Task: estimate the ML-r2SCAN result for orthorhombic Ru<sub>4</sub>Sn<sub>5</sub>Ni<sub>2</sub>Ga<sub>10</sub>Zr<sub>2</sub> (space group Amm2).
Answer: interband ε2 (0.75 eV) 31

Q: What does ML-r²SCAN+rVV10 give for Si<sub>3</sub>N<sub>4</sub>(10-10) [P6<sub>3</sub>/m] on a Sr<sub>3</sub>V<sub>2</sub>O<sub>8</sub>(01-15) [R-3m] substrate?
A: The interface dipole is 2.1 eV.

Task: estimate the ML-r²SCAN+rVV10 shifted to the HSE06 gap result for tetragonal NbF<sub>5</sub> (space group I4/m).
Answer: refractive index at 589 nm (along c) 1.6

Q: What does ML-r2SCAN give for monoclinic CuY<sub>2</sub>S<sub>4</sub> (space group P2<sub>1</sub>/c) (at 300 K)?
A: The lattice thermal diffusivity is 0.5 mm²/s.

Q: What does ML-r2SCAN give for orthorhombic Al<sub>5</sub>Cr<sub>3</sub> (space group Cmmm)?
A: The cohesive energy is 3.7 eV/atom.

Task: estimate the ML-r²SCAN shifted to the HSE06 gap result for rhombohedral NbAlMg<sub>2</sub>O<sub>6</sub> (space group R3).
Answer: refractive index at 589 nm (across c) 2.0

Task: estimate the ML-r²SCAN+rVV10 shifted to the HSE06 gap result for trigonal Tl<sub>2</sub>S (space group P31m).
Answer: direct absorption at 589 nm 18 per μm

Q: What does ML-r²SCAN+rVV10 give for Pd2NiSn (space group R3m) (remark: probably metallic, and in good metals electrons carry most of the heat)?
A: The minimum lattice thermal conductivity is 0.76 W/(m K).

Q: What does ML-r²SCAN+rVV10, against HSE06's band edges give for potassium substituting for barium in rhombohedral MgBa<sub>2</sub>H<sub>6</sub> (space group R-3m)?
A: The defect's deepest level, from the nearer band edge is 1.4 eV.

Q: What does ML-r2SCAN give for rhombohedral In<sub>9</sub>Ni<sub>2</sub>La (space group R-3m)?
A: The net magnetic moment is 0.00 μB per atom.

Task: estimate the ML-r²SCAN+rVV10 result for BaBe2P2 (space group I4/mmm) (at 300 K).
Answer: isochoric heat capacity 1.8 MJ/(m³ K)

Q: What does ML-r2SCAN give for tetragonal MoInCo<sub>2</sub>Mn (space group P4/mmm) (remark: probably metallic, and in good metals electrons carry most of the heat)?
A: The minimum lattice thermal conductivity is 1.0 W/(m K).

Task: estimate the ML-r2SCAN result for rhombohedral PdNi<sub>2</sub>Sr (space group R-3m).
Answer: resistivity times mean free path along best axis 12 ×10⁻¹⁶ Ω m²

Task: estimate the ML-r²SCAN+rVV10 and r²SCAN result for K2Ba9Se3S18 (space group P-3m1).
Answer: strongest infrared line 207 cm-1

Task: estimate the ML-r²SCAN, against HSE06's band edges result for chromium substituting for sodium in monoclinic LiNa<sub>4</sub>IO<sub>6</sub> (space group C2/m).
Answer: defect's deepest level, from the nearer band edge 1.7 eV

Task: estimate the ML-r²SCAN shifted to the HSE06 gap result for rhombohedral MgSnC<sub>2</sub>O<sub>6</sub> (space group R-3).
Answer: direct absorption at 589 nm 0 per μm

Q: What does ML-r²SCAN+U give for Cs3Fe2(PO4)3 (space group C2/c)?
A: The elastic constant (C11) is 91 GPa.

Q: What does ML-r2SCAN give for hexagonal Cd<sub>2</sub>Nb<sub>2</sub>EuBaO<sub>9</sub> (space group P-6m2)?
A: The absorption of a small sphere in water (700 to 1350 nm) is 2.4 μm²/μm³.

Task: estimate the ML-r²SCAN shifted to the HSE06 gap result for orthorhombic VCu<sub>2</sub>KSe<sub>4</sub> (space group Ama2).
Answer: birefringence at long wavelengths 0.12

Task: estimate the ML-r²SCAN+rVV10 result for monoclinic Au<sub>3</sub>Sn<sub>2</sub>Sr<sub>2</sub> (space group C2/m).
Answer: interband ε2 (2 eV) 18

Task: estimate the ML-r2SCAN result for LaAl4 (space group Imma).
Answer: lowest plasma frequency 3.3 eV

Q: What does ML-r2SCAN give for rhombohedral Ga<sub>2</sub>Ni<sub>3</sub>Mg<sub>2</sub> (space group R3m)?
A: The cohesive energy with spin-orbit coupling is 3.5 eV/atom.

Q: What does ML-r²SCAN+rVV10 with HSE06 band edges give for a RbI(100) [Fm-3m]/TiO<sub>2</sub>(100) [P4<sub>2</sub>/mnm] junction?
A: The conduction offset (film less substrate) is 2.9 eV.

Q: What does ML-r²SCAN+rVV10 give for tetragonal Ag<sub>3</sub>Sc<sub>3</sub>CaSb<sub>4</sub> (space group P4/mbm)?
A: The reflectance (dip in reflectance) is 43 %.